Estimated by a model fitted to DFT

Compound, Space group, System, Functional, Remark, Result
monoclinic HfO2, P21/c, Fe on Hf's site next to Na on Hf's site, ML-DFT-HSE06, -, binding energy of the complex (positive if bound) for Fe_Hf× + Na_Hf′ ⇌ (Fe_Hf-Na_Hf)′ 0.75 eV
zincblende SiC, -, Na at an interstitial site paired with a substitutional S impurity at the C site, ML-estimated DFT-HSE06, -, binding energy of the complex (positive if bound) for S_C•• + Naᵢ• ⇌ (S_C-Naᵢ)••• -0.99 eV
corundum Al₂O₃, R3̄c, "vacancy-mediated W diffusion on the Al sublattice, 3- charge state", estimated DFT-r2SCAN, -, migration barrier 2.86 eV
GaN, -, Ga vacancy paired with a substitutional I impurity at the N site, ML-estimated DFT-HSE06, shallow levels aren't counted, (0/−) charge transition level above the VBM 1.83 eV